Estimates, from a fitted model

# ML-estimated hardness [GPa]; ML-estimated bulk modulus [GPa]
BaLi2 | 0.486 10
Sr9Sn3N2 | 2.32 39
V3Pt4 | 4.59 240
F6H2Li2Mg | 1.69 37
C5Hf4Nb | 27.5 250
Ag0.0016As2Ir0.03Os0.0784Ru0.89 | 9.8 160
Co5Na3Pd6Zr3 | 4.80 110
Cr1.15Au3.85 (I4/m) | 1.91 140
CoFeGePt | 3.50 200
Ti3.12Zr1.88Sn3 | 6.0 110
V0.45W0.55 | 5.7 250
Pd0.96Fe0.015Ni0.029SbS0.9562Te0.0398 (Pbca) | 4.39 90
Ti0.59Ta0.41B | 24.9 240
GdIrSi3 | 6.0 140
BaPb3Pd | 1.61 49
BaOSb | 3.51 44
Ni2Zn0.5Mg0.5SnS4 | 3.15 69
Ni0.7Mo0.3B2 | 17.1 260
OS2Sm2 | 4.50 90
Ag2.4Cu9.6S13Sb4 (I-43m) | 1.95 44
Ge2HoZn2 | 3.33 77
Bi5FO7 | 2.95 53
Mo8P9Ti2 | 11.4 200
Al0.7005Zn0.2335Fe0.156Cu0.91 | 6.3 130
Ta0.1Nb0.9B | 23.5 270
Co2O18Si6Zn3 | 9.7 120
Ti0.7Al0.3N | 21.0 270
Cu5HfPt2Si2Tl4 | 3.50 110
TiAu0.8Pt0.2In | 4.97 120
MoNbNiSmY (Im-3m) | 4.28 100
SrSn5Bi4O17 | 8.1 150
AgHgPS3 | 1.44 35